Machine-learning estimates, not calculations

At the ML-predicted r²SCAN+rVV10 level, the cubic LuRh2 (111)/hexagonal tungsten diboride (0001) interface shows a W_sep of 5.62 J m⁻².
At the ML-predicted r²SCAN+rVV10 level, the cubic cobalt disilicide (110)/B20 PdGa (100) interface shows a W_sep of 2.48 J m⁻².
According to ML-predicted r²SCAN+rVV10, nickel (111) on molybdite-type molybdenum trioxide (100) (remark: this method failed a lab check: a work of adhesion's change between two substrates) has a W_sep of 1.21 J m⁻².
At the ML-predicted r²SCAN+rVV10 level, the spinel magnesium scandium sulfide (110)/monoclinic SrBi2O4 (100) interface shows a W_sep of 0.53 J m⁻².
According to ML-predicted r²SCAN+rVV10, the B2 ErMg (110)/cubic YMg (100) interface has a W_sep of 2 J m⁻².
At the ML-predicted r²SCAN+rVV10 level, hafnium (0001) on β-NaFeO2-type lithium gallate (100) (remark: this method failed a lab check: a work of adhesion's change between two substrates) shows a W_sep of 2.71 J m⁻².
According to ML-predicted r²SCAN+rVV10, P41212 Ti5Si4(100) on R-3m NaHoS2(0001) (remark: this method failed a lab check: work of separation) has a W_sep of 1.06 J m⁻².
At the ML-predicted r²SCAN+rVV10 level, Al3Sc (111) on MnP-type nickel monosilicide (111) (remark: this method has passed no lab check, and failed one on pairs that react) shows a W_sep of 2.85 J m⁻².
At the ML-predicted r²SCAN+rVV10 level, the orthorhombic CaTi2O4 (001)/tetragonal potassium tetrafluoroaluminate (001) interface (remark: this method failed a lab check: work of separation) shows a W_sep of 0.47 J m⁻².
At the ML-predicted r²SCAN+rVV10 level, Pm-3m Cu3Au(110) on Pm-3n Nb3Sn(110) shows a W_sep of 4 J m⁻².
According to ML-predicted r²SCAN+rVV10, Cmcm VB(010) on P-4m2 HgCdTe2(001) [zincblende (100)] (remark: this method failed a lab check: work of separation) has a W_sep of 2.26 J m⁻².
According to ML-predicted r²SCAN+rVV10, the cubic barium fluoride (110)/half-Heusler TaRuSb (110) interface has a W_sep of 1.21 J m⁻².
At the ML-predicted r²SCAN+rVV10 level, R-3m PdCoO2(01-15) on P63/mmc Zr(10-10) shows a W_sep of 4.85 J m⁻².
At the ML-predicted r²SCAN+rVV10 level, P63/mmc Ru(10-11) on C2/m As2Te3(001) (remark: this method failed a lab check: work of separation) shows a W_sep of 2.79 J m⁻².
At the ML-predicted r²SCAN+rVV10 level, the bcc tungsten (110)/orthorhombic arsenic pentoxide (110) interface (remark: this method failed a lab check: work of separation) shows a W_sep of 3.18 J m⁻².
According to ML-predicted r²SCAN+rVV10, Im-3m V(110) on Pna21 MgGeN2(100) (remark: this method failed a lab check: work of separation) has a W_sep of 3.24 J m⁻².
At the ML-predicted r²SCAN+rVV10 level, the trigonal BaMg2P2 (0001)/cubic lanthanum aluminate (110) interface shows a W_sep of 1.09 J m⁻².
At the ML-predicted r²SCAN+rVV10 level, the cubic copper(I) chloride (110)/rhombohedral sodium bifluoride (11-20) interface shows a W_sep of 0.25 J m⁻².
According to ML-predicted r²SCAN+rVV10, the cubic LaZn (100)/orthorhombic Ag3Sn (001) interface has a W_sep of 2.06 J m⁻².
At the ML-predicted r²SCAN+rVV10 level, the monoclinic Sr2Ru3O10 (100)/orthorhombic gold(III) oxide (100) interface (remark: this method failed a lab check: work of separation) shows a W_sep of 1.36 J m⁻².
At the ML-predicted r²SCAN+rVV10 level, the orthorhombic copper germanide (100)/hexagonal lanthanum (0001) interface shows a W_sep of 2.49 J m⁻².
At the ML-predicted r²SCAN+rVV10 level, the fcc platinum (111)/trigonal silicon ditelluride (0001) interface shows a W_sep of 1.96 J m⁻².
According to ML-predicted r²SCAN+rVV10, Zr(0001) on ZrN(001) (rock salt structure) (remark: this method has passed no lab check, and failed one on pairs that react) has a W_sep of 2.98 J m⁻².
According to ML-predicted r²SCAN+rVV10, Fd-3m Si(100) on Fm-3m ThO2(110) has a W_sep of 1.38 J m⁻².
At the ML-predicted r²SCAN+rVV10 level, the trigonal praseodymium oxysulfide (0001)/cubic indium phosphide (111)B interface shows a W_sep of 0.93 J m⁻².
At the ML-predicted r²SCAN+rVV10 level, the orthorhombic titanium monosilicide (110)/monoclinic bismuth vanadate (010) interface (remark: this method failed a lab check: work of separation) shows a W_sep of 1.5 J m⁻².
According to ML-predicted r²SCAN+rVV10, Fm-3m ZrB12(111) on Pm-3m TiRe(111) has a W_sep of 6.29 J m⁻².
According to ML-predicted r²SCAN+rVV10, the fcc nickel (100)/hexagonal pentatitanium trisilicide (10-10) interface has a W_sep of 5.4 J m⁻².
At the ML-predicted r²SCAN+rVV10 level, Pd(111) on Si-ended W5Si3(110) (W5Si3 structure) (remark: this method has passed no lab check, and failed one on pairs that react) shows a W_sep of 4.22 J m⁻².
According to ML-predicted r²SCAN+rVV10, the orthorhombic AlGaN2 (010) [wurtzite (10-10)]/β-TeO3 (10-11) interface has a W_sep of 2.39 J m⁻².
At the ML-predicted r²SCAN+rVV10 level, the cubic iridium (110)/fcc rhodium (100) interface shows a W_sep of 5.19 J m⁻².
According to ML-predicted r²SCAN+rVV10, Pnma PtGe(011) on P63/mmc Ta2AlC(0001) has a W_sep of 3.7 J m⁻².